Calculated results with some random noise added

With approximate HSE06, we obtain for C replacing an O atom in monoclinic HfO2 a location of ε(+4/+3) above the valence band edge of 2.85 eV. With approximate HSE06, we obtain for the Mg_Si-O_C complex in 4H-SiC a binding energy with pair and constituents neutral of 6.1 eV. Calculations on Nb occupying one Zr site in the first coordination shell of one Cl atom in place of a host O atom in monoclinic ZrO2 with approximate HSE06 yield a fixed-charge binding energy for Cl_O(-1) + Nb_Zr(-1) → Cl_O–Nb_Zr(-2) of 0.37 eV. With approximate r2SCAN, we obtain for sulfur migration by the vacancy mechanism in Al2O3 (R-3c) (corundum, on O's site, paired with a vacancy of O, charge 0) (remark: At the highest saddle the closed shell isn't the lowest electronic state) a migration barrier (within the (0 0 1) plane) of 5.05 eV. With approximate HSE06, we obtain for the 1NN complex of one W atom in place of a host Hf atom with the Hf vacancy in HfZrO4 (Pc) (an ordered alloy) (remark: W_Hf–v_Hf(-4) may not be converged; W_Hf–v_Hf(-5) may not be converged; W_Hf–v_Hf can rearrange into a lower defect; a level of W_Hf–v_Hf may be missing) a transition level above valence band (-4/-5) of 4.59 eV.